# Learned estimates of DFT results for materials that may not exist (not simulated directly)

melt-quenched amorphous YSiON (20.6 at.% Y, 18.3 at.% Si, 48.3 at.% O and 12.8 at.% N) was studied in an ML model of a learned potential, where its mass density equals 4.14 g/cm3.

the H-terminated diamond(001)–V$_{2}$Ga$_{5}$ interface was studied in ML-r2SCAN, where its areal energy density of the interface equals 1.51 J/m^2.

Within ML-HSE06, a (10-1)-oriented Ge$_{2}$TeSe surface (space group P2$_{1}$/m) (from the bulk band edges) is found to have an ionization potential (IP) of 4.59 eV.

a (001)-oriented C$_{17}$H$_{9}$ClN$_{2}$O$_{2}$ surface (space group P-1) (from the bulk band edges) was studied in ML-HSE06, where its ionization potential (IP) equals 5.89 eV.